# Learned estimates of DFT results for known or invented materials

Within ML-r2SCAN+rVV10, Cr(110) on top of SnO₂(101) (remark: this method failed a lab check) is found to have a work of separation (WoS) of 3.7 J/m2. AlSiO3 (C2/m) was studied in ML-optB86b-vdW, where its estimated VBM–CBM gap equals 4.8 eV. Within ML-r2SCAN+rVV10, CsHf2GeTe2 (P63/mmc) is found to have an estimated VBM–CBM gap of 0.0 eV. Within ML-r2SCAN+rVV10 with HSE06 band edges, Cmce FeSi2(110) on Immm CsS(011) is found to have a valence band offset Ev(FeSi₂) − Ev(CsS) of 0.4 eV. SrMg₂N₂(0001) with an Al(100) overlayer was studied in ML-r2SCAN+rVV10 (remark: this method failed a lab check), where its work of interfacial separation equals 1.2 J/m2. Within ML-r2SCAN with HSE06 band edges, an AuCu contact to Ge(100) (remark: this method failed a lab check) is found to have an Ec − EF at the interface of 0.6 eV. amorphous SiO2/HfO2 with an oxide layer of 75% Dy and 25% Nd was studied in ML-r2SCAN (remark: a learned potential made the glass; this method failed a lab check; the HfO2 is largely crystalline), where its threshold-voltage change (ΔVTH) equals -0.44 V. Within ML-HSE06, Li4Al20SeS31 (R3m) is found to have an estimated VBM–CBM gap of 2.9 eV. The (100) facet of SrPb(SeO₄)₂ (I4̄) was studied in an ML model of the study of adsorption in HSE06 (starting from r2SCAN's structures), where its HSE06 ΔE_ads(F) equals 1.7 eV. Within ML-r2SCAN, a neutral O monovacancy (VO) in Sr₃Si₆O₉N₄ (P3) (at the O-rich extreme) is found to have a formation energy of 5.6 eV. Within ML-r2SCAN+U, Nb₂Ni₂PtO₉ (P3) (remark: without LO-TO splitting) is found to have a maximum zone-center phonon frequency (no LO-TO splitting) of 805 1/cm. Within ML-HSE06 on a learned potential's paths, S migration by the interstitial mechanism in Cd2Si3Se7S (Cm) (path: the easiest) is found to have an Em of 0.6 eV. Within ML-r2SCAN+rVV10, amorphous iron-tin-antimony-tellurium (53 at.% Fe, 18 at.% Sn, 8 at.% Sb and 21 at.% Te) (remark: a learned potential made the glass) is found to have an energy of formation of 0.1 eV/atom. Within ML-r2SCAN, Ba₂NaTiSi₂BO₁₀ (C2) is found to have a me* of 5 m₀. Within ML-HSE06 with spin-orbit coupling where it matters, over all directions, Y2Mn3Te3O18 (P321) (carriers: electrons) is found to have a me* of 6 m₀. Within ML-HSE06, the (112̄0) facet of NaCdZn₂(BO₃)₂F (P3̄1c) (from the bulk band edges) is found to have a valence band maximum below the vacuum level of 7.8 eV. LaBiS₃ (P2₁/c) was studied in ML-r2SCAN+rVV10, where its estimated VBM–CBM gap equals 1.8 eV. Within ML-r2SCAN, a-Al-La-Si-O (cation ratio Al:La:Si = 46:40:14) (remark: a learned potential made the glass) is found to have a ΔEf of -3.4 eV/atom. CoRe deposited on amorphous HfO₂, with 2 O/nm² at the interface was studied in ML-r2SCAN (remark: a learned potential made the glass), where its work of separation W_sep without relaxation equals 2.6 J/m2. ScPt₅ (Cmmm) was studied in ML-r2SCAN+rVV10, where its formation energy from the elements equals -0.8 eV/atom. LaPd₄Sn₁₂ (Im3̄) was studied in ML-r2SCAN, where its plasma frequency ωp equals 3.3 eV. La₂IrGa (Amm2) was studied in ML-r2SCAN, where its shear modulus of elasticity equals 14 GPa. Within ML-r2SCAN+rVV10, RbLaIn4I8 (Pnnm) is found to have a formation energy from the elements of -1.0 eV/atom. Ti₅CrInRu (Cm) was studied in ML-r2SCAN, where its shear modulus of elasticity equals 58 GPa. Within ML-G0W0 with spin-orbit coupling, Mn2CrO6 (P42/mnm) is found to have an estimated VBM–CBM gap of 0.9 eV. Within an ML model of a learned potential, a-Si-Y-Al-O (cation ratio Si:Y:Al = 44:34:22) is found to have a ρ_mass of 3.5 g/cm^3. The (013) facet of Sr₃GeO (Imma) was studied in ML-r2SCAN, where its valence band maximum below the vacuum level equals 2.2 eV. Within ML-r2SCAN, Y₃Zn₃Ni₂Ag₄ (Fmmm) is found to have a plasma frequency ωp of 4.1 eV. Within ML-GW (G₀W₀@r2SCAN), SrCuO₂ (Pnma) is found to have an estimated VBM–CBM gap of 2.2 eV. Within ML-r2SCAN, PdSn on GaAs(110) is found to have an interfacial energy γ of 0.9 J/m2. CaTiO₃(001) deposited on Si(110) was studied in ML-r2SCAN+rVV10 with HSE06 band edges, where its valence band offset Ev(CaTiO₃) − Ev(Si) equals -3.5 eV. P63/mmc Ti(0001) on R-3m RbTmS2(10-14) was studied in ML-r2SCAN+rVV10 (remark: this method failed a lab check), where its work of interfacial separation equals 1.4 J/m2.